Surrogate-model predictions

1. monoclinic HfO2, extra, interstitial H atom beside Cd on the Hf site: ML-HSE06 energy gain upon Cd_Hf(0) + H_i(+1) → Cd_Hf–H_i(+1) 0.46 eV
2. α-quartz SiO2, complex of Sr substituting for Si and a K_i interstitial: ML-estimated HSE06 association energy for Sr_Si(-2) + K_i(+1) → Sr_Si–K_i(-1) 2.72 eV
3. alpha-Al2O3 (R-3c), Hf_Al-Y_Al complex: ML-estimated HSE06 (remark: shallow levels aren't counted) charge transition level (0/-1) below the conduction band minimum 1.05 eV
4. 4H-SiC (P63mc), Re in place of one C atom next to Sb at a Si site: estimated HSE06 neutral binding energy 1.17 eV